Surrogate-model predictions

estimated r2SCAN+rVV10 run on film of Cu (111) on HoTl (100) finished: work of separation = 2.8 J/m²
estimated r2SCAN+rVV10 run on film of Ti9Se2 (100) on Mo3Ge (110) finished: work of separation = 4.9 J/m²
estimated r2SCAN+rVV10 run on film of Au (111) on LaSb (100) finished: work of separation = 1.5 J/m²
estimated r2SCAN+rVV10 run on film of Ag2GeS3 (110) on hexagonal MoTe2 (0001) finished: work of separation = 0.3 J/m²
estimated r2SCAN+rVV10 run on film of ZrN (100) on Ta3AlC2 (0001) finished: work of separation = 2.8 J/m²
estimated r2SCAN+rVV10 run on film of MgGeAs2 (001) on K3OI (100) finished: work of separation = 1.1 J/m²
estimated r2SCAN+rVV10 run on F-43m AlP(110) on Fm-3m PbS(100) finished: work of separation = 0.8 J/m²
estimated r2SCAN+rVV10 run on film of Ta2N (10-10) on TlBiS2 (01-12) (remark: this method failed a lab check: work of separation) finished: work of separation = 2.1 J/m²
estimated r2SCAN+rVV10 run on film of Zr5Al3C (10-10) on Pt3Si (10-1) finished: work of separation = 4.4 J/m²
estimated r2SCAN+rVV10 run on film of Ta5Si3 (101) on YB6 (111) finished: work of separation = 3.4 J/m²
estimated r2SCAN+rVV10 run on film of FeNi (100) on Fe3Al2Si4 (001) finished: work of separation = 4.2 J/m²
estimated r2SCAN+rVV10 run on film of In (101) on CaH2 (001) (remark: this method failed a lab check: work of separation) finished: work of separation = 0.7 J/m²
estimated r2SCAN+rVV10 run on film of ThNi2 (10-10) on Sm2O2Se (01-11) (remark: this method failed a lab check: work of separation) finished: work of separation = 2 J/m²
estimated r2SCAN+rVV10 run on film of CuAu (001) on WN (10-10) finished: work of separation = 2.7 J/m²
estimated r2SCAN+rVV10 run on film of Ti3Al (10-10) on Zr3AlN (010) finished: work of separation = 4.2 J/m²
estimated r2SCAN+rVV10 run on Y2Si2O7 (111) (thortveitite type)/AgMg (110) interface (remark: this method failed a lab check: a work of adhesion's change between two substrates) finished: work of separation = 1 J/m²